Machine-learning estimates, not calculations

ML-predicted r2SCAN+rVV10 gives nickel monoaluminide (110) on a molybdenum disilicide (101) substrate (remark: this method has passed no lab check, and failed one on pairs that react) a work of separation of 3.56 J/m².